Estimates from a network trained on simulations for materials that may not exist (not first-principles results):

When non-crystalline SiO2-La2O3 (31.6 mol% La2O3, balance SiO2) is calculated with ML-r2SCAN (remark: a learned potential made the glass), the estimated bandgap with tail states is 4.5 eV. When Al5As3Se3(100) [Cm, No. 8] is calculated with ML-r2SCAN, the ionization potential is 5.8 eV. We ran ML-r2SCAN+rVV10 on BiRuF6 (bismuth ruthenium fluoride) [C2/m, No. 12] and found that its estimated bandgap energy is 0.8 eV. When a Hf3W gate on ZrO2 is calculated with ML-r2SCAN (remark: a learned potential made the glass), the unrelaxed W_sep is 4.3 J m-2. When Zr2Ag3Pd3Se2 (zirconium silver palladium selenide) [Amm2, No. 38] is calculated with ML-r2SCAN, the average linear thermal expansivity at room temperature is 15 ×10⁻⁶ K⁻¹. When the (010) facet of Sc4C3 (scandium carbide) [Cmmm, No. 65] is calculated with ML-r2SCAN, the surface energy per unit area is 1.2 J m-2. We ran ML-r2SCAN+rVV10 on BiOCl monolayer on a Cu3Au(111) electrode and found that its unrelaxed work of adhesion is 0.4 J m-2. When RbSc3O5 [R32] is calculated with ML-r2SCAN, the estimated bandgap energy is 4.2 eV. When BeTe(001) with a Mo2S3 overlayer is calculated with ML-r2SCAN, the interfacial energy is 0.4 J m-2. We ran ML-r2SCAN with HSE06 band edges on nickel on the sodium site in Na2NiH6 (sodium nickel hydride) [Fm-3m, No. 225] (remark: further charges may be stable) and found that its (+/0) defect level above the top of the valence band is 2.3 eV. We ran ML-r2SCAN on WNi6Ag intermetallic [P4/mmm, No. 123] and found that its B0 is 218 GPa. We ran ML-r2SCAN with hybrid band edges on the La0.9Zn0.1O1.45–4H-SiC interface (remark: a learned potential made the glass; this method failed a lab check) and found that its conduction band step from 4H-SiC to La0.9Zn0.1O1.45 is 0.0 eV. When Y6Hf7Zr2ScN13 [P1, No. 1] is calculated with ML-r2SCAN, the ΔHf is -1.8 eV atom⁻¹. We ran ML-r2SCAN+rVV10 on Ta(110) in contact with BN(0001) (layered boron nitride type) (remark: this method failed a lab check) and found that its work of separation W_sep is 0.4 J m-2. When WSSe monolayer (S side down) on a Cu(110) electrode is calculated with ML-r2SCAN+rVV10 with HSE06 band edges (remark: this method failed a lab check), the n-type SBH is 0.4 eV. We ran ML-r2SCAN with HSE06 band edges on copper on the mercury site in Cu2HgSiO4 [Pmn2_1, No. 31] (at the allowed chemical potentials that minimize its formation energy) (remark: further charges may be stable) and found that its defect formation energy at mid-gap is 0.5 eV.